ML-DFT (PBEsol) gives Co9Ni3Sn4Ge8 in R3, No. 146 a resistivity at 300 K of 39.1 μΩ cm.

an ML model of a dielectric-dependent hybrid with spin–orbit coupling gives the junction between β-AlInxGa1−xO3 (x = 0.25) and β-AlGaO3 on β-Al0.25Ga1.75O3(010) (remark: this method failed a lab check) a hole barrier from the first layer into the second of -0.07 eV.

ML-r2SCAN meta-GGA gives the (110) RhAg4Zn5 surface in P4/mmm, No. 123 a work function of 4.57 eV.

ML-r2SCAN meta-GGA predicts that the (211) antiperovskite Ho3InN surface has a work function of 3.01 eV.

ML-r2SCAN meta-GGA predicts that a neutral As vacancy in Nb3Ni4As4 in Pm (As-rich) has a defect formation energy of 2.99 eV.

ML-r2SCAN meta-GGA gives SrCa3Mg in Pm-3m, No. 221 a plasma frequency of 3.49 eV.

ML-r2SCAN meta-GGA gives BaSrOTe in Cmcm, No. 63 an electronic permittivity of 4.81.

ML-r2SCAN+rVV10 with HSE06 band edges gives the orthorhombic LaInO3 (110)/orthorhombic Sr2Sn (100) heterointerface a valence offset (film less substrate) of -3.40 eV.

ML-r2SCAN+rVV10 gives A15 Nb3Au (110) on top of rhombohedral Bi2Te3 (0001) (remark: this method failed a lab check) a work of separation of 2.52 J/m².

ML-r2SCAN+rVV10 with HSE06 band edges gives the orthorhombic Ni2Si (101)/hexagonal BN (0001) interface (remark: this method failed a lab check) an electron barrier of 2.87 eV.

ML-r2SCAN with HSE06 band edges predicts that H_i in Cu2Ga2Se3S in C2, No. 5 (Δμ at the growth limit of lowest defect ΔH_f) (remark: further charges may be stable) has a formation energy with Fermi level in mid gap of 1.89 eV.

ML-HSE06 hybrid DFT gives the (011) surface of C4H10O2SSn in Pnma (from the bulk band edges) an ionization potential of 6.01 eV.

ML-r2SCAN meta-GGA gives the (001) CsCeCl4 surface in P2_1, No. 4 an ionization potential of 4.27 eV.

ML-r2SCAN meta-GGA gives YHf2ZrSc6 in C2/m a resistivity at 300 K of 124 μΩ cm.

an ML model of the study of a defect (r2SCAN, against HSE06's band edges) predicts that Rh on Ta's site in LiTaO3 in R3c (remark: further charges may be stable) has a defect's formation energy in mid-gap, under the growth that favours it of 1.01 eV.

ML-r2SCAN meta-GGA predicts that the (0001) surface of Y4TeSe3 in P63/mmc has an adsorption energy of F by r2SCAN of -3.34 eV.